Neural-network predictions for possibly hypothetical materials (not simulated directly):

| crystal | symmetry | case | functional | remark | E(+/0) - E_VBM [eV] |
|---|---|---|---|---|---|
| rhombohedral In6WO12 | R-3 | point defect Cl(O) | ML-r2SCAN with HSE06 band edges | further charges may be stable | 3.59 |
| orthorhombic Na2GeO3 | Cmcm | point defect H(i) | ML-DD-RSH-CAM | further charges may be stable | 6.05 |
| rhombohedral Na7NbO6 | R3 | point defect Na(i) | ML-hybrid DFT (HSE06) | further charges may be stable | 4.09 |
| monoclinic Cd3S2Se | Cc | point defect Se(i) | ML-hybrid DFT (HSE06) | further charges may be stable | 0.54 |
| monoclinic Zn2P2O7 | C2/c | point defect Zn(P) | ML-hybrid DFT (HSE06) | further charges may be stable | 0.95 |
| K3BSe3 | P21/m | K on Se's site | ML-r2SCAN+rVV10 with HSE06 band edges | further charges may be stable | 2.06 |
| triclinic AgPO3 | P-1 | point defect O(i) | ML-hybrid DFT (HSE06) | further charges may be stable | 0.53 |
| orthorhombic Na9InSn3F27 | Imm2 | point defect O(F) | ML-hybrid DFT (HSE06) | further charges may be stable | 1.24 |
| monoclinic KHfTe2F | P2_1/m | point defect Ba(K) | ML-hybrid DFT (HSE06) | further charges may be stable | 1.22 |
| orthorhombic Rb2Li14Pb3O14 | Immm | point defect F(O) | ML-DD-RSH-CAM | further charges may be stable | 4.11 |
| orthorhombic Hf2N2S | Immm | point defect Cl(S) | ML-DD-RSH-CAM | further charges may be stable | 3.09 |
| rhombohedral FeCrO3 | R-3 | point defect O(Fe) | ML-hybrid DFT (HSE06) | further charges may be stable | 0.86 |
| cubic In3AlAs4 | P-43m | point defect As(i) | ML-hybrid DFT (HSE06) | further charges may be stable | 0.83 |
| cubic CdSe | F-43m | point defect In(Cd) | ML-hybrid DFT (HSE06) | further charges may be stable | 1.50 |
| tetragonal ZrSiO4 | I4_1/a | point defect As(Si) | ML-hybrid DFT (HSE06) | further charges may be stable | 4.35 |
| rhombohedral Ga13BiAs12 | R3 | point defect As(Bi) | ML-r2SCAN with HSE06 band edges | further charges may be stable | 0.01 |
| orthorhombic BaAg2Se2 | Pnma | point defect Ag(i) | ML-r2SCAN with HSE06 band edges | further charges may be stable | 1.47 |
| rhombohedral GaFeO3 | R32 | point defect Si(Ga) | ML-hybrid DFT (HSE06) | further charges may be stable | 3.54 |
| triclinic BaNiScS3 | P-1 | point defect As(S) | ML-hybrid DFT (HSE06) | further charges may be stable | 0.29 |
| Zn6PoTe2O3 | P21 | F on Te's site | ML-DD-RSH-CAM | further charges may be stable | 1.59 |
| monoclinic Y2GeO5 | P2_1/c | point defect O(i) | ML-DD-RSH-CAM | further charges may be stable | 2.18 |
| hexagonal MgCN2 | P6_3/mmc | point defect Li(i) | ML-hybrid DFT (HSE06) | further charges may be stable | 3.83 |
| Au2(Se2O5)(SeO3)2 | C2/c | interstitial Li | ML-r2SCAN with HSE06 band edges | further charges may be stable | 2.15 |
| schafarzikite-type MgSb2O4 | - | point defect Se(Sb) | ML-hybrid DFT (HSE06) | further charges may be stable | 2.36 |